1. SrCa2GeS4 (space group No. 8): ML-DFT-r2SCAN dimensionless Fröhlich coupling strength for electrons 1.82
2. Sr2Bi2O2Te3 (space group No. 12): ML-r²SCAN+rVV10 and r²SCAN dimensionless Fröhlich coupling strength for electrons 1.18
3. ordered Sr0.5Ca0.5SnO3 (space group No. 31): ML-DFT-r2SCAN dimensionless Fröhlich coupling strength for electrons 1.75
4. Li4Ca3Si2N6 (space group C2/m): ML-DFT-r2SCAN dimensionless Fröhlich coupling strength for electrons 2.82
5. CaZrF6 (space group No. 14): ML-DFT-r2SCAN dimensionless Fröhlich coupling strength for electrons 13.3
6. AgAlSiO4 (space group No. 161): ML-DFT-r2SCAN dimensionless Fröhlich coupling strength for electrons 2.53
7. Al4Hf4O11 (space group No. 6): ML-DFT-r2SCAN dimensionless Fröhlich coupling strength for electrons 2.15
8. K4Na2Zn8FeH24 (space group No. 5): ML-DFT-r2SCAN dimensionless Fröhlich coupling strength for electrons 4.1
9. KMg2ScS4 (space group No. 164): ML-DFT-r2SCAN dimensionless Fröhlich coupling strength for electrons 2.04
10. Ba2SrBi2 (space group No. 36): ML-r²SCAN+rVV10 and r²SCAN dimensionless Fröhlich coupling strength for electrons 1.02
11. Li5AsO5 (space group C2/m): ML-DFT-r2SCAN dimensionless Fröhlich coupling strength for electrons 2.40
12. SnSr2 (space group No. 205): ML-r²SCAN+rVV10 and r²SCAN dimensionless Fröhlich coupling strength for electrons 0.53
13. SrTiF6 (space group No. 148): ML-DFT-r2SCAN dimensionless Fröhlich coupling strength for electrons 19.4
14. LaScSeO6 (space group No. 149): ML-r²SCAN+U dimensionless Fröhlich coupling strength for electrons 2.71
15. Ca2YSbO6 (space group No. 14): ML-DFT-r2SCAN dimensionless Fröhlich coupling strength for electrons 2.42
16. Sr3Al4Cd2Sn3O17 (space group No. 12): ML-DFT-r2SCAN dimensionless Fröhlich coupling strength for electrons 2.08
17. Cu2GeSeS2 (space group Cmc21): ML-DFT-r2SCAN dimensionless Fröhlich coupling strength for electrons 0.102
18. C6H6CdBr2N2O (space group No. 7): ML-r²SCAN+rVV10 and r²SCAN dimensionless Fröhlich coupling strength for electrons 7.4
19. Li2Er3Tl3S8 (space group No. 64): ML-r²SCAN+rVV10 and r²SCAN dimensionless Fröhlich coupling strength for electrons 2.27
20. ordered Mg0.2Zn0.8Se (space group No. 160): ML-r²SCAN+rVV10 and r²SCAN dimensionless Fröhlich coupling strength for electrons 0.42
21. Cu2MgGeSe4 (space group Pmn21): ML-DFT-r2SCAN dimensionless Fröhlich coupling strength for electrons 0.143
22. Cd2TiO3F2 (space group No. 129): ML-DFT-r2SCAN dimensionless Fröhlich coupling strength for electrons 2.56
23. Ca6SmYC6O18 (space group No. 7): ML-DFT-r2SCAN dimensionless Fröhlich coupling strength for electrons 7.4
24. PbZn2O3 (space group No. 9): ML-DFT-r2SCAN dimensionless Fröhlich coupling strength for electrons 2.00